Surrogate-model predictions

According to ML-r²SCAN, ScZr2As3 (C2/m) has a modulus of rigidity (G) of 68 GPa.
At the ML-r²SCAN level, tetragonal Cu<sub>2</sub>LiSbS<sub>4</sub> (I-42m) (remark: without LO-TO splitting) shows a highest-frequency Γ mode without LO–TO splitting of 380 cm⁻¹.
At the ML-r²SCAN level, crystalline Pt<sub>3</sub>Ru on an amorphous HfO<sub>2</sub> substrate (remark: a learned potential made the glass; this method failed a lab check) shows an effective workfunction Φ<sub>eff</sub> of 5.2 eV.
At the ML-HSE06+SOC level, Si0.34375Ge0.65625/Si0.78125Ge0.21875 on Si0.03Ge0.97(001) (remark: this method failed a lab check) shows a valence-band offset (Si<sub>0.34375</sub>Ge<sub>0.65625</sub> minus Si<sub>0.78125</sub>Ge<sub>0.21875</sub>) of 0.2 eV.
At the ML-r²SCAN level, amorphous Zn65Mg35 oxide (remark: a learned potential made the glass) shows a static dielectric constant of 11.
According to ML-r²SCAN, rhombohedral CuNiMn<sub>2</sub>As<sub>2</sub> (R3m) has a ΔH<sub>f</sub> of -0.3 eV/atom.
At the ML-r²SCAN level, LaScTl2O6 (R3c) shows an estimated band-gap energy of 1.4 eV.
According to ML-r²SCAN+rVV10, trigonal Nb<sub>2</sub>Cd<sub>2</sub>Te<sub>5</sub> (P-3m1) has an estimated band-gap energy of 0.0 eV.